Estimates, from a fitted model

For Be3Ga2Ge6Se18: ML-estimated hardness H ≈ 4.5 GPa
Typical ML-estimated Vickers hardness H_V of As12Ho: 9 gigapascals